Estimated by a model fitted to DFT

Task: estimate the ML-r²SCAN+rVV10 result for the monoclinic Nb$_6$C$_5$(11-1)/tetragonal InPS$_4$(100) interface (remark: this method failed a lab check: work of separation).
Answer: work of separation 2.63 J/m²

Task: estimate the ML-r²SCAN+rVV10 result for the orthorhombic Nb$_3$B$_4$(001)/hexagonal PtSb(10-11) interface.
Answer: work of separation 3.78 J/m²

Q: What does ML-r²SCAN+rVV10 give for a film of zirconium(0001) on molybdenum trioxide (100) (remark: this method failed a lab check: a work of adhesion's change between two substrates)?
A: The work of separation is 4.87 J/m².

Task: estimate the ML-r²SCAN+rVV10 result for the trigonal Co$_2$AlSi$_2$(01-11)/cubic SrPd$_2$(111) interface.
Answer: work of separation 2.13 J/m²

Q: What does ML-r²SCAN+rVV10 give for the tetragonal strontium peroxide (001)/cubic platinum diphosphide (100) interface?
A: The work of separation is 1.69 J/m².

Q: What does ML-r²SCAN+rVV10 give for the hexagonal LaCu$_2$(0001)/cubic gallium phosphide (111)B interface (remark: this method failed a lab check: work of separation)?
A: The work of separation is 2.3 J/m².

Task: estimate the ML-r²SCAN+rVV10 result for the monoclinic hafnium triselenide (10-1)/hexagonal SrIn$_2$P$_2$(0001) interface.
Answer: work of separation 1.3 J/m²

Task: estimate the ML-r²SCAN+rVV10 result for P6/mmm YGa2(10-11) on P-43m Cu3TaSe4(110) (remark: this method failed a lab check: work of separation).
Answer: work of separation 1.14 J/m²

Task: estimate the ML-r²SCAN+rVV10 result for the loellingite iron diarsenide (001)/cubic cadmium fluoride (110) interface.
Answer: work of separation 1.11 J/m²

Task: estimate the ML-r²SCAN+rVV10 result for Pm-3m NiAl(111) on Fm-3m CaS(100) (remark: this method failed a lab check: work of separation).
Answer: work of separation 1.09 J/m²

Q: What does ML-r²SCAN+rVV10 give for the tetragonal copper cadmium germanium selenide (001)/cubic zinc sulfide (100) interface?
A: The work of separation is 0.61 J/m².

Q: What does ML-r²SCAN+rVV10 give for Fm-3m Ni(111) on Fd-3m NdPt2(111)?
A: The work of separation is 3.47 J/m².

Task: estimate the ML-r²SCAN+rVV10 result for the cubic Ni$_3$Ge(100)/cubic Cu$_3$VS$_4$(100) interface (remark: this method failed a lab check: work of separation).
Answer: work of separation 2.35 J/m²

Q: What does ML-r²SCAN+rVV10 give for Pnnm Pd2B(010) on P-6m2 TaN(11-20)?
A: The work of separation is 2.88 J/m².

Q: What does ML-r²SCAN+rVV10 give for the hexagonal rhenium(0001)/trigonal hafnium diselenide (0001) interface (remark: this method failed a lab check: work of separation)?
A: The work of separation is 1.08 J/m².

Q: What does ML-r²SCAN+rVV10 give for the hexagonal ruthenium(0001)/tetragonal cadmium diarsenide (110) interface (remark: this method failed a lab check: work of separation)?
A: The work of separation is 2.83 J/m².